* Pbam Ru₅Si₃(010)/P2₁/m In₆S₇(001) interface: ML-r²SCAN+rVV10 with HSE06 band edges (remark: this method failed a lab check) electron barrier 0.2 eV